Estimates, from a fitted model

Columns: ML-estimated zero-frequency dielectric constant; ML-estimated volume per atom [Å³]; ML-estimated band-gap energy [eV]; ML-estimated bulk modulus B [GPa]
Sm₀.₈₅Er₀.₁₅ScO₃ is 23.4, 12.7, 5.51, 176
Li0.92K0.08PrW2O8 is 13.5, 12.9, 4.13, 99
Nd2MnCoO6 is 17.8, 11.5, 1.26, 166
BaSm₂O₄ is 21.6, 16.6, 4.72, 110
MgCo₀.₉₂Ir₀.₀₀₉₆Al₀.₁₅₀₄Ti₁.₉₂O₆ is 18.8, 10.3, 2.29, 176
HoRhO3 is 14.4, 11.3, 1.84, 200
CoSeMoO₆ is 10.9, 13.0, 2.81, 55
Sr2ErNbO6 is 28.1, 13.9, 3.89, 144
CeO6TiV is 22.2, 13.1, 1.90, 117
Ca₂EuNbO₆ [I4/m] is 28.8, 13.2, 3.26, 138
Ca₁₂PrScPt₂O₁₉ is 14.8, 13.3, 2.87, 122
Ti₀.₉₄V₀.₀₆O₂ [C2/m] is 63, 11.1, 2.92, 196
PbSn₀.₉Ti₀.₁O₃ [P4mm] is 121, 13.8, 3.41, 113
GdMnTaO₆ is 24.4, 12.1, 2.55, 164
Na₂Ni₃Se₄ is 15.8, 19.2, 0.72, 39.2
KYO2 is 11.9, 15.9, 6.05, 85
BaCa2Bi4Se9 is 77, 29, 0.63, 43.4
Ca2KGeI3O6 is 8.2, 21, 3.60, 37.5
Sr₃LiNbBr₃F₉ is 8.7, 17.8, 4.08, 39.8
CoTeCrO₆ is 13.1, 10.6, 1.65, 176
NbTiAlO₆ is 25.6, 10.7, 3.45, 194
SrHf₀.₄₂Ti₀.₅₈O₃ is 73, 12.7, 3.39, 158
Y₂Pb₂O₇ is 22.7, 13.6, 2.79, 163
Zn₂SO₄ is 8.0, 13.6, 4.75, 49.0
NaHoRuO₄ is 14.2, 12.3, 0.91, 112
Pb₀.₉Mg₀.₁TiO₃ is 95, 12.8, 3.70, 78
KNdNb2O7 is 52, 14.3, 3.60, 89
Fe₁.₉₄Cr₀.₀₆O₃ is 22.6, 10.1, 2.14, 209
Cr₄FeNa₃O₁₀Zn is 11.6, 10.6, 1.92, 145
Li₀.₀₁Ni₀.₉₉S is 16.1, 13.9, 0.26, 109
MoN₀.₁O₂.₉ is 16.3, 13.9, 2.44, 49.9
AgSbMoWO₈ is 23.6, 13.5, 2.77, 64